{"compound": "C₁₁H₉BrCl₂O₂", "space_group": "P-1", "method": "ML-r²SCAN+rVV10", "effective mass (holes) [m0]": 8.1}
{"compound": "Ru", "space_group": "P6₃/mmc", "system": "Mn in dilute solid solution", "method": "ML-r²SCAN", "ΔH_sol (elemental solute reference) [eV]": 0.14}
{"compound": "PtHgCuO₄", "space_group": "R-3m", "method": "ML-r²SCAN", "ε_s": 11.8}
{"compound": "Y2(SO4)3", "space_group": "C2/c", "method": "ML-HSE06", "clamped-ion dielectric permittivity ε(∞)": 2.58}